crystal	functional	contact potential [eV]
Ru(0001)/LuIr2(111) stack	ML-r²SCAN+rVV10	0.6
R-3m PtCoO2(01-12) on I4/mcm TiSb2(112)	ML-r²SCAN+rVV10	0.6
Os(0001)/Ni3Sn4(100) stack	ML-r²SCAN+rVV10	1.1
Cmcm NiB(111) on Fm-3m PmPo(100)	ML-r²SCAN+rVV10	2.1
In(101)/V(100) stack	ML-r²SCAN+rVV10	0.1
AuSn4(001)/BaNb7O9(001) stack	ML-r²SCAN+rVV10	1.5
P63/mmc Ru(10-10) on I41/amd WB(112)	ML-r²SCAN+rVV10	0.1
P-6m2 NbN(10-10) on P63/mmc Hf(10-11)	ML-r²SCAN+rVV10	1.5